Approximate values from a learned model for real and hypothetical materials

formula & symmetry & functional & remark & result \\
\hline
BaGa2(P2O7)2 & No. 2 & ML-DFT-r2SCAN & - & r2SCAN gap without the coupling 5.72 eV \\
Al13Co6Ni & P-3m1 & ML-DFT-r2SCAN & - & density 4.70 g/cm³ \\
BaEu2ZnO5 & No. 62 & ML-DFT-r2SCAN & - & universal anisotropy index 0.199 \\
Pt4Zn2Ga5 & P2/m & ML-DFT-r2SCAN & - & reflectance (dip in reflectance) 47.5 % \\
ZrTeS & P3m1 & ML-r2SCAN+rVV10 & - & elastic constant (C44) 10.9 GPa \\
Ta2Nb2Rh & No. 139 & ML-DFT-r2SCAN & - & cohesive energy with spin-orbit coupling 6.91 eV/atom \\
LiPtSbO4 & Imma & ML-r2SCAN + spin-orbit coupling & - & valence spin splitting 0.00 meV \\
film of NiAl(110) on Sr-terminated SrZrO3(010) & - & ML-r2SCAN+rVV10 & this method failed a lab check & work of adhesion (at most twice the metal's surface energy) 1.08 J/m² \\